monolayer MoTe2 on Ti3C2Cl2 by ML-r2SCAN+rVV10 → work of separation without relaxation 0.26 J/m^2